{"compound": "Cs2VH2Cl4", "space_group": "I4/mmm", "method": "ML-r2SCAN+U+rVV10 shifted to the HSE06 gap", "no(589 nm)": 1.73}
{"compound": "TlPaCl6", "space_group": "R-3", "method": "ML-r2SCAN+rVV10 shifted to the HSE06 gap", "no(589 nm)": 1.93}
{"compound": "Eu7H12I2", "space_group": "P4/ncc", "method": "ML-r2SCAN shifted to the HSE06 gap", "no(589 nm)": 2.54}
{"compound": "RaAcO2Br", "space_group": "I4mm, tetragonal", "method": "ML-r2SCAN+rVV10 shifted to the HSE06 gap", "no(589 nm)": 1.95}
{"compound": "Cs2Ba(SO3)2", "space_group": "R-3m, rhombohedral", "method": "ML-r2SCAN shifted to the HSE06 gap", "no(589 nm)": 1.72}
{"compound": "NdBr2F", "space_group": "P63/mmc", "method": "ML-r2SCAN+rVV10 shifted to the HSE06 gap", "no(589 nm)": 1.96}
{"compound": "CsK2LaF6", "space_group": "R3, rhombohedral", "method": "ML-r2SCAN+rVV10 shifted to the HSE06 gap", "no(589 nm)": 1.44}
{"compound": "Ga2HgI3BrO8", "space_group": "P4mm, tetragonal", "method": "ML-r2SCAN shifted to the HSE06 gap with spin–orbit coupling", "no(589 nm)": 2.25}
{"compound": "LuN", "space_group": "P63/mmc, hexagonal", "method": "ML-r2SCAN shifted to the HSE06 gap", "no(589 nm)": 2.78}
{"compound": "Mg2GaAsO6", "space_group": "R3, rhombohedral", "method": "ML-r2SCAN shifted to the HSE06 gap", "no(589 nm)": 1.87}
{"compound": "K2ZnCeF8", "space_group": "I-4m2, tetragonal", "method": "ML-r2SCAN shifted to the HSE06 gap", "no(589 nm)": 1.58}
{"compound": "FeZrMoO6", "space_group": "P42nm", "method": "ML-r2SCAN+U shifted to the HSE06 gap", "no(589 nm)": 2.78}
{"compound": "SrMgSeF2", "space_group": "P4mm, tetragonal", "method": "ML-r2SCAN shifted to the HSE06 gap", "no(589 nm)": 1.90}
{"compound": "LaBiO2Se", "space_group": "P3m1, trigonal", "method": "ML-r2SCAN shifted to the HSE06 gap", "no(589 nm)": 2.86}
{"compound": "CaScO2F", "space_group": "P4/mmm, tetragonal", "method": "ML-r2SCAN shifted to the HSE06 gap", "no(589 nm)": 1.83}
{"compound": "Fr3RbS2", "space_group": "P-4m2, tetragonal", "method": "ML-r2SCAN+rVV10 shifted to the HSE06 gap", "no(589 nm)": 2.02}